Output of a DFT surrogate for possibly hypothetical materials (not simulated directly).

amorphous Al0.62In0.18Bi0.12Hf0.08O1.54; ML-r²SCAN with HSE06's shift (remark: a learned potential made the glass; this method failed a lab check); estimated Tauc gap: 4.18 eV
(110) Cd7K7LiP10 surface in P-42m; ML-r2SCAN meta-GGA; ionization energy: 2.94 eV
TiCo2Mo3B4 in Amm2, (122) surface; ML-r2SCAN meta-GGA; surface energy: 3.19 J/m2
GaMoO6Sn in P42nm; ML-HSE06 hybrid DFT; estimated band gap: 2.37 eV
P2Ru2Se in P21/c; ML-r²SCAN+rVV10; bulk modulus: 190 GPa
NiAl(110) on top of C54-structured TiSi2(010); ML-r²SCAN+rVV10 (remark: this method failed a lab check); work of separation: 2.87 J/m²
KLiO5SrU in P4/nmm, neutral missing O atom, O-rich; ML-r2SCAN meta-GGA; formation energy: 4.47 eV
lutetium gallium garnet in Ia-3d; ML-r2SCAN meta-GGA; mean electron effective mass: 0.33 m_e
MgZr2Pd3 in P4/mmm, (001) surface; ML-r²SCAN+rVV10; surface energy: 1.55 J/m2
Ba6O5Pt in C2/m, H interstitial; ML-DD-RSH-CAM (remark: further charges may be stable); transition level above valence band (0/-1): 3.20 eV
Ni3Ga on amorphous Al2O3; ML-r2SCAN meta-GGA (remark: a learned potential made the glass; this method failed a lab check); effective work function: 4.28 eV
amorphous Ge28Sb38Se18Te16; ML-r²SCAN+D3 (remark: a learned potential made the glass); estimated gap without tail states: 1.03 eV